ML-r²SCAN+rVV10 predicts that BaBe4Zn4HgTe10 (space group P-1) has a predicted band gap of 1.7 eV.

ML-r²SCAN+rVV10 with HSE06 band edges predicts that InN(10-10) contacted by Cu2SnTe3(010) (remark: this method failed a lab check) has an electron barrier of -0.7 eV.

ML-r²SCAN+rVV10 gives two-layer Zn(SeH)2 (remark: this method failed a lab check) a work of separation of 0.28 J/m².

ML-r2SCAN meta-GGA predicts that a-Al25.7Y8.2Si5.1O61 (remark: a learned potential made the glass) has a predicted gap with tail states of 4.3 eV.